The numbers that follow are not calculations or measurements: all are machine-learned estimates of what the specified method would give. Some random noise has been added.

Entry for Bi(0001)/W-ended WC(0001) (tungsten carbide structure) with C at 2.29 monolayer coverage between film and substrate (remark: not checked against measurements): surrogate r2SCAN separation energy per unit area (after relaxation, impurity kept on the side that minimizes the energy) = 0.3 J/m2.
Within the surrogate r2SCAN approximation, the work of separation (relaxed, with the impurity staying on whichever surface gives the lower energy) for Au(111) on SiC(110) (zinc blende structure) with H at a coverage of 3/4 ML where the two meet (remark: not checked against measurements) takes the value 0.06 J/m2.
In this work, the relaxed film-substrate work of separation for Rh(111) in contact with monazite-type LaPO4(010) across an interface containing 1/3 ML of Mg (remark: this method failed a lab check: a work of adhesion's change between two substrates) at the surrogate r2SCAN+rVV10 level is 1.36 J/m2.
[surrogate r2SCAN] The relaxed work of separation (cost per unit area of detaching the film, with the impurity on the more favourable face) for Co(0001) on fluorite-type ThO2(111) with 10.6 atoms of F per square nanometre between them (remark: not checked against measurements) is 1.1 J/m2.
In surrogate r2SCAN+rVV10, the interfacial work of separation (both surfaces relaxed, impurity retained by the one that binds it more strongly) associated with Zn(0001) on ζ-Fe2N-type W2C(101) with O at a dose of 1.3e15 cm^-2 trapped beneath the film (remark: this method has passed no lab check, and failed one on pairs that react) is about 0.9 J/m².
The value we adopt for the surrogate r2SCAN+rVV10 separation energy per unit area (after relaxation, impurity kept on the side that minimizes the energy) of Ta(110) deposited over 2.0 atoms/nm² of Si on N-ended Ta2N(11-21) (ε-Fe2N structure) (remark: this method has passed no lab check, and failed one on pairs that react) is 3.7 J/m2.
The relaxed adhesion energy (work per area to split the interface, minimized over which surface keeps the impurity) obtained with surrogate r2SCAN for the Fe(110)/delafossite-type PtCoO2(11-20) interface after the addition of Si at an areal density of 5.2 nm^-2 (remark: not checked against measurements) is about 2.5 J/m2.
We report the surrogate r2SCAN relaxed film-substrate work of separation for an interface holding C impurities at 3.9e14 cm⁻² between RuAl(110) and MoB(112) (α-MoB structure) (remark: not checked against measurements) as 3.57 J/m².
For a system consisting of an interface holding F at 0.17 monolayer coverage between Pd(001) and C-ended tungsten carbide-type WC(0001) (remark: this method has passed no lab check, and failed one on pairs that react), the surrogate r2SCAN+rVV10 interfacial work of separation is 3.5 J/m².
This section concerns the Pt(111)/Ta3N5(110) (pseudobrookite structure) stack with 12.5 B atoms per square nanometre between the layers (remark: this method failed its lab check), whose impurity-modified work of separation in surrogate r2SCAN+rVV10 is 2.3 J/m2.
Entry for the Ba(110)-on-Co2Si-type Ni2Si(100) interface carrying 7.7 atoms of Cl per square nanometre (remark: this method has passed no lab check, and failed one on pairs that react): surrogate r2SCAN+rVV10 impurity-modified work of separation = 1.87 J/m².
Applied to Au(111) on Ta-ended ε-Fe2N-type Ta2N(0001) with a sheet density of 5.2e14 S atoms per cm² trapped beneath the film (remark: this method has passed no lab check, and failed one on pairs that react), surrogate r2SCAN+rVV10 gives the relaxed film-substrate work of separation as 1.1 J/m2.
This section concerns Ta(110) in contact with tetragonal zirconia-type ZrO2(101) across an interface containing a sheet density of 1.0e15 F atoms per cm² (remark: this method failed a lab check: a work of adhesion's change between two substrates), whose interfacial work of separation (both surfaces relaxed, impurity retained by the one that binds it more strongly) in surrogate r2SCAN+rVV10 is 1.22 J/m².
The surrogate r2SCAN+rVV10 data give the relaxed separation work (lower of the values for leaving the impurity on the film or on the substrate) for the Sn(100)/PdCoO2(01-12) (delafossite structure) boundary decorated with 8.7 atoms of C per square nanometre (remark: this method has passed no lab check, and failed one on pairs that react) as 0.7 J/m².
Based on surrogate r2SCAN+rVV10, the relaxed work of separation (cost per unit area of detaching the film, with the impurity on the more favourable face) for an interface holding F at a coverage of 1/3 ML between Pd(111) and Ti-ended aluminium diboride-type TiB2(0001) (remark: this method has passed no lab check, and failed one on pairs that react) is estimated at about 2.6 J/m2.
Within the surrogate r2SCAN approximation, the interfacial work of separation (both surfaces relaxed, impurity retained by the one that binds it more strongly) for Rh(001) on In2O3(110) (bixbyite structure) with Cl at a coverage of 0.58 ML trapped beneath the film (remark: not checked against measurements) takes the value 0.0 J/m2.
The table lists the surrogate r2SCAN+rVV10 relaxed separation work (lower of the values for leaving the impurity on the film or on the substrate) for the Cu(111)/MnP-type NiGe(011) interface after the addition of 12.6 atoms of F per square nanometre (remark: this method has passed no lab check, and failed one on pairs that react) as 1.3 J/m2.
